Machine-learning estimates, not calculations

When substitutional Zr on the Hf sublattice paired with an extra, interstitial Co atom in monoclinic HfO2 is calculated with ML-HSE06 (remark: shallow levels aren't counted), the transition level above valence band (+1/0) is 4.05 eV.
We ran estimated r2SCAN on Lu(Si) diffusing via V(Si) [-2] in SiC [P63mc] (4H) and found that its long-range migration barrier is 3.55 eV.